Estimates for ideal, clean interfaces

Compound & Theory & Work of separation per unit area [J/m2] \\
\hline
P6/mmm AlB2(0001) on P6/mmm MgB2(0001) & ML-estimated r2SCAN+rVV10 & 4.93 \\